face-centered cubic V, ruthenium dissolved at low concentration; ML-DFT-r2SCAN; solution energy relative to the elemental solute: -1.2 eV
Ge8Te3As6Ir3 in P-1; ML-DFT-HSE06; estimated band-gap energy: 0.2 eV
Er8SiTe4S3 in R-3m; ML-DFT-HSE06 (remark: 4f levels left out); estimated band-gap energy: 0.0 eV
Ni5ZrAu4 in P4/mmm; ML-DFT-r2SCAN; E_form: -0.1 eV/atom
bcc Na(100)/tetragonal GeO2(100), coincidence cell 2; ML-r2SCAN+rVV10 with HSE06 band edges (remark: this method failed a lab check); Schottky barrier Φ_n: -0.3 eV
KDy2Te2O8(AsO4) in C2/c; ML-PBE0 (remark: without LO-TO splitting); highest Γ-point phonon frequency: 950 cm-1
Pt with Pb in solid solution (550 K); ML-DFT-r2SCAN; grain boundary segregation free energy: -0.6 eV
Ni2Te4Cl in Cmcm; ML-r2SCAN+rVV10; E_form: -0.3 eV/atom
La2Zn16In in R3m, (0001) slab; ML-DFT-r2SCAN; specific surface energy: 1.1 J m-2
HfRh/InGaP2(001) interface; ML-r2SCAN with HSE06 band edges (remark: this method failed a lab check); Schottky barrier Φ_n: 0.7 eV
cubic HfN(100)/cubic C(100); ML-r2SCAN+rVV10 with HSE06 band edges (remark: this method failed a lab check); Schottky barrier Φ_n: 4.4 eV
C4H8BNaO4 in C2/c, Ce-for-B substitution; ML-DFT-HSE06 (remark: further charges may be stable); acceptor ionization energy (0/-): 5.4 eV
K5TcO4F2 in Amm2; ML-r2SCANh; estimated band-gap energy: 2.4 eV
YFe3Ir2 in P6/mmm; ML-DFT-r2SCAN; bulk modulus: 167 GPa
CsTiMoO4(AsO4) in P-1, (10-1) surface; ML-DFT-r2SCAN; specific surface energy: 0.3 J m-2
LiBe2AlS4 in Pc, S vacancy defect; ML-DD-RSH-CAM (remark: further charges may be stable); ε(+/0) − E_v: 2.9 eV
rutile IrO2(100)/rhombohedral BaTiF6(10-10); ML-r2SCAN+rVV10 with HSE06 band edges (remark: this method failed a lab check); Schottky barrier Φ_n: 1.2 eV
amorphous Ge14As9Se77 (at.%); ML-r2SCAN+rVV10 (remark: a learned potential made the glass); per-atom formation energy: -0.1 eV/atom
Si/AlAs1−xSbx (x = 0.1875) heterostructure, (001) orientation, at the in-plane lattice constant of Ge; ML-HSE06 with spin–orbit coupling (remark: this method failed a lab check); valence band lineup (first layer measured from the second layer): 0.1 eV
CuPd(110) on RhSi(110) (FeSi structure); ML-r2SCAN+rVV10 (remark: this method failed a lab check); work of separation: 3.3 J m-2
Al in P63/mmc, molybdenum dissolved at low concentration; ML-DFT-r2SCAN; solution energy relative to the elemental solute: -0.7 eV
Zr3Ir2ZnAl3 in P-62m; ML-DFT-r2SCAN; plasma energy: 3.3 eV
K2Se2S in Pmn21, temperature: 300; ML-DFT-r2SCAN; r2SCAN-BTE orientationally averaged lattice thermal conductivity at 300 K in the isotopically pure limit: 0.7 W/m-K
ZrVP in P4/nmm; ML-r2SCAN+rVV10; E_form: -1.2 eV/atom